In place of calculations or measurements, all entries below give a machine-learned model's estimate of what the named method would yield. Some random noise has been added.

The ML-estimated HSE06 number for the binding energy (positive if they attract) (between neutral defects) of the complex formed by a substitutional magnesium impurity and niobium at an interstitial site in diamond-cubic Ge (Fd-3m) is 2.1 eV.
With the ML-estimated HSE06 functional, the binding energy (positive if they attract) (between neutral defects) for Ba on Ge's site next to Pd on Si's site in zinc-blende SiGe (F-43m, an ordered alloy) works out to about 2.52 eV.
According to ML-estimated HSE06, the E$_{bind}$ (neutral defects, isolated defects minus complex) for the Ru$_{i}$-Cl$_{Se}$ associate in zinc-blende ZnSe equals 0.9 eV.
The ML-estimated HSE06 result for the interstitial-to-cluster binding energy of a single platinum interstitial held at a single B4V defect in diamond cubic Si (Fd-3m) (remark: all defects neutral) is about 3.7 eV.
We report the ML-estimated HSE06 sequential binding energy (energy with which the preformed neutral cluster holds one further neutral interstitial) for one hafnium atom in an interstitial position held at a vacancy whose nearest neighbours include one Te in diamond-cubic Ge (Fd-3m) as 3.0 eV.
ML-estimated r2SCAN+rVV10 separation energy per unit area (after relaxation, impurity kept on the side that minimizes the energy) for a layer of K(110) on a substrate of LaAlO<sub>3</sub>(11-20) with a sheet density of 8.2e14 oxygen atoms per cm² sandwiched between them (remark: this method failed a lab check: a work of adhesion's change between two substrates): 1.0 J/m².
Our ML-estimated r2SCAN+rVV10 estimate of the relaxed separation work (lower of the values for leaving the impurity on the film or on the substrate) for Sn(100)/β-gallia-type Ga<sub>2</sub>O<sub>3</sub>(100) with 12.2 atoms of sulfur per square nanometre between film and substrate (remark: this method failed a lab check: a work of adhesion's change between two substrates) is about 0.29 J/m².
ML-estimated HSE06 binding energy (positive if they attract) (between neutral defects) for Nb on Ge's site next to Ni on Ge's site in diamond-cubic Ge (Fd-3m): about 1.70 eV.
For the Au(111)/Ti-terminated Ti<sub>2</sub>SC(0001) boundary decorated with fluorine at 9.7 atoms per nm² (remark: this method has passed no lab check, and failed one on pairs that react), the relaxed separation work (lower of the values for leaving the impurity on the film or on the substrate) expected from ML-estimated r2SCAN+rVV10 is 0.5 J/m².
The ML-estimated r2SCAN number for the dopant segregation energy (best interface site relative to the semiconductor interior, negative if the interface is preferred) of a single niobium interstitial at the plane of contact between CaGe and Si(110) (remark: an idealized interface) is -1.4 eV.
Q: What is the ML-estimated r2SCAN best-site segregation energy for sulfur at a site normally held by Si at the buried interface of ScSi-covered SiGe(110) (remark: an idealized interface)? A: about -3.80 eV.
Density functional theory with ML-estimated HSE06 puts the complex binding energy (positive = bound) for neutral defects for the complex formed by the copper interstitial and the iron interstitial (Cuᵢ–Feᵢ) in zinc-blende SiGe (F4̄3m, chemically ordered alloy) at about 0.4 eV.
What does ML-estimated r2SCAN+rVV10 give for the work of separation (relaxed, with the impurity staying on whichever surface gives the lower energy) of the Au(001)/HfSiO<sub>4</sub>(100) boundary decorated with magnesium at 10.2 atoms per nm² (remark: this method failed a lab check: a work of adhesion's change between two substrates)? 1.51 J/m².
Estimated work of separation (relaxed, with the impurity staying on whichever surface gives the lower energy) for the CoAl(110)/Al-terminated AlB<sub>2</sub>(0001) junction incorporating 5.9e14 carbon atoms per square centimetre (remark: this method has passed no lab check, and failed one on pairs that react) (ML-estimated r2SCAN+rVV10): 2.89 J/m².
Question: For a defect pair of Li at an interstitial site and Mo at an interstitial site in cassiterite (O2Sn), what is the pairing energy (positive = bound) for neutral defects in ML-estimated HSE06? Answer: 0.7 eV.
For the segregation energy (best interface site versus semiconductor bulk, negative values favour pile-up) for an interstitial manganese atom at the boundary between Si(001) and a film of La<sub>5</sub>Si<sub>3</sub> (relaxed from COD 1531377) (remark: an idealized interface), the ML-estimated r2SCAN value is about -1.9 eV.
